The tabulated ML-estimated Young modulus of Hf9Al4Ge3C9 is 278 GPa.